Output of a DFT surrogate for known or invented materials (not calculations):

When G-phase Al<sub>16</sub>Co<sub>7</sub>Ti<sub>6</sub> is calculated with ML-r2SCAN (remark: without LO-TO splitting), the highest phonon wavenumber at q = 0 (without LO–TO splitting) is 424 1/cm. We ran ML-r2SCAN on amorphous Zr–Hf–La–O–N (17.1 at.% Zr, 13.7 at.% Hf, 10.8 at.% La, 19.3 at.% O and 39.1 at.% N) (remark: a learned potential made the glass) and found that its static dielectric constant is 27.5. When a vacancy on the Sn sublattice in strontium palladium tin oxide (Sr<sub>2</sub>PdSnO<sub>6</sub>) (P2<sub>1</sub>/c, no. 14) is calculated with ML-r2SCAN with HSE06 band edges (remark: further charges may be stable), the (0/-1) thermodynamic transition level above the valence band edge is 1.05 eV. We ran ML-r2SCAN on PtSi/diamond(111) and found that its interface energy is 3.20 J m⁻². When I<sub>8</sub>K<sub>3</sub>O<sub>32</sub>TlV<sub>4</sub> (P2<sub>1</sub>/c, no. 14) is calculated with ML-r2SCAN, the predicted VBM–CBM gap is 2.61 eV. When V<sub>3</sub>Au/a-Al<sub>2</sub>O<sub>3</sub> is calculated with ML-r2SCAN (remark: a learned potential made the glass; this method failed a lab check), the effective work function (EWF) is 4.15 eV. When copper platinum oxide (Cu<sub>2</sub>PtO<sub>4</sub>) (I4<sub>1</sub>/amd, no. 141) (temp. 300 K) is calculated with ML-r2SCAN, the isotope-pure lattice thermal conductivity (LTC) is 22.4 W m-1 K-1. When intermetallic LaPdY (P-62m, no. 189) is calculated with ML-r2SCAN, the G-modulus is 15.5 GPa.